Surrogate-model predictions

formula & method & remark & work of separation [J/m²] \\
\hline
TiIr3(111) [Pm-3m] grown on NdTe(100) [Fm-3m] & ML-r²SCAN+rVV10 & - & 2.51 \\
Ir4Si5(001) [P21/m] grown on PtTe(0001) [R-3m] & ML-r²SCAN+rVV10 & - & 1.1 \\
P4/mmm Ba2Nb5O9(001) on Pnma PtSi(011) & ML-r²SCAN+rVV10 & - & 1.53 \\
HgCdTe2(001) [P-4m2] [zincblende (100)] grown on NaBr(100) [Fm-3m] & ML-r²SCAN+rVV10 & - & 0.21 \\
Ag(001) coating on Sn-terminated 211 MAX-type Zr2SnC(0001) & ML-r²SCAN+rVV10 & this method has passed no lab check, and failed one on pairs that react & 2.01 \\
Pt(111) coating on orthorhombic perovskite-type YAlO3(010) & ML-r²SCAN+rVV10 & this method failed a lab check: a work of adhesion's change between two substrates & 1.98 \\
Mg(0001) [P63/mmc] grown on TiGa3(101) [I4/mmm] & ML-r²SCAN+rVV10 & - & 1.8 \\
GaP(100) [F-43m] grown on Cs2S(100) [Pnma] & ML-r²SCAN+rVV10 & - & 0.75 \\
Pd4S(001) [P-421c] grown on Co(111) [Fm-3m] & ML-r²SCAN+rVV10 & - & 3.27 \\
CaSnO3(01-12) [R-3] grown on InAs(110) [F-43m] & ML-r²SCAN+rVV10 & - & 0.66 \\
GaN(111)B [F-43m] grown on BP(111)A [F-43m] & ML-r²SCAN+rVV10 & - & 5 \\
AuZn(100) [Pm-3m] grown on Nb4N5(001) [I4/m] & ML-r²SCAN+rVV10 & - & 2.35 \\